Estimates, from a fitted model

Here we consider LaNa3Br6, which has an ML-estimated highest phonon frequency of 195 cm^-1.
RT ML-estimated highest phonon frequency of scandium selenide (Sc2Se3): 286 cm⁻¹